Rh6Ir2Zn (C2/m, no. 12)
functional: ML-r²SCAN
interband ε2 (1 eV): 100